# Surrogate-model predictions for materials that may not exist (not first-principles results)

[ML-DFT (r2SCAN)] AlPb gate electrode on a-HfSiO4 (remark: a learned potential made the glass; this method failed a lab check): effective work function = 4.09 eV
[ML-DFT (r2SCAN)] TiSi on CdS(0001): interface energy = -0.15 J/m²